Estimates for ideal, clean interfaces

Task: estimate the estimated r²SCAN+rVV10 result for Na(110) deposited on Mo₂N(101) (anti-anatase type) (remark: this method has passed no lab check, and failed one on pairs that react).
Answer: work of separation 1.5 J/m²